Estimates, from a fitted model

YInSeO2, ML-estimated fundamental gap: 2.24 eV (RT)
This thesis concerns LiMgP0.76V0.24O4, which has an ML-estimated band gap of 3.68 electron-volts.
We study Rb0.92Cs0.08I, whose ML-estimated E_g is 5.8 eV.
For As7O5F11: ML-estimated band gap ≈ 4.9 eV
Yes — the room-temperature ML-estimated band gap of TePb2S is 0.46 electron volts.
Ag2Cu3(B4O7)4 is characterized by a room-temperature ML-estimated forbidden gap of 3.12 eV.
# ML-estimated band-gap energy of Hf0.75Zr0.25S2: 1.90 electron volts
<!-- Na1.9Rb0.1Te ML-estimated forbidden gap: 2.54 electron volts -->
The room-temperature ML-estimated band gap in CrBi2Br2O11 is 2.42 eV.
fwiw the ML-estimated E_g of Pd(SiP)3 is 1.32 eV
-- ML-estimated fundamental gap of Gd2Ti2Se2O5 is 1.9 electronvolts
For the model, KSrPS3.8Se0.2 gets an ML-estimated energy gap of 2.78 eV.